Approximate values: calculated results with some random noise added.

In approximate r2SCAN+rVV10 with HSE06 band edges, the CBM of Ag$_2$GeO$_3$ relative to ZnF$_2$ associated with Ag$_2$GeO$_3$(011) deposited on ZnF$_2$(100) is -1.91 eV.
If you need the CBM of AgI relative to La$_2$Hf$_2$O$_7$ for AgI(110) deposited on La$_2$Hf$_2$O$_7$(110), approximate r2SCAN+rVV10 with HSE06 band edges gives -2.00 eV.
Result for CaCd$_2$Sb$_2$(0001) deposited on Pb$_2$ZrTiO$_6$(110) [perovskite (100)], approximate r2SCAN+rVV10 with HSE06 band edges level, CBM of CaCd$_2$Sb$_2$ relative to Pb$_2$ZrTiO$_6$: -0.4 eV.
In the approximate r2SCAN+rVV10 with HSE06 band edges description of BaTe$_2$(101) deposited on MgB$_7$(001), the CBM of BaTe$_2$ relative to MgB$_7$ is about -0.40 eV.
Approximate r2SCAN+rVV10 with HSE06 band edges predicts the CBM of LaCrO$_3$ relative to La$_2$Pd$_2$O$_5$ for Pnma LaCrO3(110) on P42/m La2Pd2O5(110) to be about 0.00 eV.
We consider GaSb(110) deposited on CrSBr(001), for which the approximate r2SCAN+rVV10 with HSE06 band edges CBM of GaSb relative to CrSBr is 0.45 eV.
Q: What is the approximate r2SCAN+rVV10 with HSE06 band edges CBM of Nb$_2$O$_5$ relative to Ag$_2$O for Nb$_2$O$_5$(001) deposited on Ag$_2$O(110)? A: about 1.1 eV.
For KErTe$_2$(11$\bar{2}$0) deposited on Cu$_2$SnS$_3$(010) (remark: 4f levels left out), the approximate r2SCAN+rVV10 with HSE06 band edges CBM of KErTe$_2$ relative to Cu$_2$SnS$_3$ is 1.00 eV.
Approximate r2SCAN+rVV10 with HSE06 band edges predicts the CBM of C relative to BeSe for cubic C(110) deposited on BeSe(110) to be 2.29 eV.
